Q: What does ML-r2SCAN give for triclinic Cs3K4Rb2Zn3H15 (P1)?
A: The CBM effective mass is 0.91 m_e.

Task: estimate the ML-r2SCAN+rVV10 result for tetragonal K3RhCl6 (P4/nmm).
Answer: CBM effective mass 1.35 m_e

Task: estimate the ML-r2SCAN+rVV10 result for monoclinic Fr12H6IBr3Cl2 (P2_1).
Answer: CBM effective mass 0.46 m_e

Task: estimate the ML-r2SCAN+rVV10 result for monoclinic Mg2Zn2TeS3 (C2).
Answer: CBM effective mass 0.228 m_e

Q: What does ML-r2SCAN give for monoclinic Yb6Zr4Ti6S6O23 (P2_1/m)?
A: The CBM effective mass is 18.8 m_e.

Q: What does ML-r2SCAN+rVV10 give for monoclinic K3LiPu2Te6 (C2/m)?
A: The CBM effective mass is 12.4 m_e.

Q: What does ML-r2SCAN+U+rVV10 give for monoclinic C2H7Cl2MnNO2 (C2/c)?
A: The CBM effective mass is 7.5 m_e.

Q: What does ML-r2SCAN+U give for orthorhombic NaMnF4·H2O (Pnma)?
A: The CBM effective mass is 7.3 m_e.

Task: estimate the ML-r2SCAN result for MgZn3(TeO3)4 (P-1).
Answer: CBM effective mass 1.89 m_e

Q: What does ML-r2SCAN give for monoclinic Ba2EuNbO6 (C2/c)?
A: The CBM effective mass is 8.0 m_e.

Task: estimate the ML-r2SCAN result for orthorhombic Ca6Lu3Al2GaO15 (Cmc2_1).
Answer: CBM effective mass 0.50 m_e

Q: What does ML-r2SCAN+rVV10 give for triclinic C18H15BrNO3P (P-1)?
A: The CBM effective mass is 8.7 m_e.

Q: What does ML-r2SCAN give for Sn(NO3)4 (P21/c)?
A: The CBM effective mass is 5.5 m_e.

Task: estimate the ML-r2SCAN result for SrSF (C2/m).
Answer: CBM effective mass 1.71 m_e

Q: What does ML-r2SCAN+rVV10 give for monoclinic C8H8Ag2N6O7S (Cc)?
A: The CBM effective mass is 8.5 m_e.

Task: estimate the ML-r2SCAN+rVV10 result for tetragonal Rb4SrCaSnP4 (P-4m2).
Answer: CBM effective mass 0.33 m_e

Task: estimate the ML-r2SCAN result for orthorhombic BaMg2Ge2O7 (Imm2).
Answer: CBM effective mass 0.42 m_e

Task: estimate the ML-r2SCAN result for Cd3PtO4 (P2/c).
Answer: CBM effective mass 0.31 m_e

Task: estimate the ML-r2SCAN result for SrCa2CrSiN5 (P-1).
Answer: CBM effective mass 2.48 m_e

Task: estimate the ML-r2SCAN result for tetragonal Ba4PbO5 (I4).
Answer: CBM effective mass 0.74 m_e

Task: estimate the ML-r2SCAN+rVV10 result for Na2AgPuBr6 (P-3m1).
Answer: CBM effective mass 26.7 m_e

Task: estimate the ML-r2SCAN+U result for triclinic Ra6O7F5 (P1).
Answer: CBM effective mass 7.5 m_e

Q: What does ML-r2SCAN+rVV10 give for tetragonal RbGdSe4 (P4/nbm)?
A: The CBM effective mass is 0.58 m_e.

Q: What does ML-r2SCAN give for rhombohedral Sr3BePtO6 (R-3c)?
A: The CBM effective mass is 7.0 m_e.

Task: estimate the ML-r2SCAN+rVV10 result for Sr3In2P4 (Pnnm).
Answer: CBM effective mass 0.208 m_e

Task: estimate the ML-r2SCAN+U result for Cu8Fe2O7 (C2).
Answer: CBM effective mass 3.5 m_e

Task: estimate the ML-r2SCAN+rVV10 result for monoclinic RbGeClF2 (Pc).
Answer: CBM effective mass 1.17 m_e

Task: estimate the ML-r2SCAN+U result for tetragonal AsIn2PaO8 (I-4m2).
Answer: CBM effective mass 0.69 m_e

Task: estimate the ML-r2SCAN+rVV10 result for triclinic C5H8N4SeS (P-1).
Answer: CBM effective mass 4.4 m_e

Task: estimate the ML-r2SCAN+rVV10 result for monoclinic Ga4Sn2H14NClO (P2_1).
Answer: CBM effective mass 0.70 m_e

Task: estimate the ML-r2SCAN result for Ge2As2S7 (Pna21).
Answer: CBM effective mass 1.25 m_e

Q: What does ML-r2SCAN give for tetragonal K3SiF7 (P4/mbm)?
A: The CBM effective mass is 0.57 m_e.